Approximate values from a learned model for real and hypothetical materials (not simulated directly)

ML-r²SCAN run on Fe4Cu2Pd9Au9 intermetallic (P6_3) finished: universal anisotropic index = 0.87
ML-r²SCAN run on Sc2Pd6Ga (R-3m) finished: universal anisotropic index = 2.04
ML-r²SCAN run on CaYGa4 intermetallic (Immm) finished: universal anisotropic index = 0.279
ML-r²SCAN run on TaVPd (I4/mmm) finished: universal anisotropic index = 0.68
ML-r²SCAN run on Ca3Au9Al2 intermetallic (Immm) finished: universal anisotropic index = 0.89
ML-r²SCAN run on Al2MoC3 (Pnma) finished: universal anisotropic index = 0.250
ML-r2SCAN+rVV10 run on Bi10H18N2S8Zn (P2_1/c) finished: universal anisotropic index = 0.97
ML-r²SCAN run on Zn3RuAg (P63/mmc) finished: universal anisotropic index = 1.27
ML-r²SCAN run on magnesium manganese copper germanide MgMnCu4Ge2 (P4/mmm) finished: universal anisotropic index = 3.6
ML-r²SCAN run on calcium palladium phosphide CaPd5P (P4/mmm) finished: universal anisotropic index = 0.46
ML-r²SCAN run on Zr3IrRhCuZn3 (P-6) finished: universal anisotropic index = 0.59
ML-r2SCAN+rVV10 run on scandium monophosphide (Fm-3m) finished: universal anisotropic index = 0.41